Surrogate-model predictions

Formula	Functional	Remark	Interfacial work of separation [J/m2]
Pnma IrSi(101) on P63/mmc MnTe(10-10)	estimated r2SCAN+rVV10	this method failed a lab check: work of separation	1.17
cubic YAg(110)/hexagonal Nb3Se4(10-10) interface	estimated r2SCAN+rVV10	-	1.96